Surrogate-model predictions

Task: estimate the ML-predicted HSE06 result for a complex of W substituting for Hf and interstitial Ni in m-HfO2.
Answer: energy gain upon W_Hf(-1) + Ni_i(0) → W_Hf–Ni_i(-1) 0.74 eV